Estimates, from a fitted model

# ML-estimated energy gap [electronvolts]; ML-estimated Youngs modulus [GPa]; ML-estimated high-frequency dielectric constant
LaHg0.01Zn0.99PS: 1.3, 97, 9.1
MgK2SiO4: 6.1, 78, 2.44
calcium europium zirconium oxide Ca0.74Eu0.26ZrO3: 3.3, 213, 4.08
Te4O11: 3.1, 189, 4.51
Sr3Ge0.5Sb2Si0.5S8: 2.0, 45.9, 5.9
potassium zirconium sodium selenide KZrNaSe3: 1.9, 38.2, 5.7
Ba5(Al2Se5)2: 3.0, 42.6, 5.1
Si0.0207P0.0253Ge0.945Sn0.009: 0.72, 103, 16.0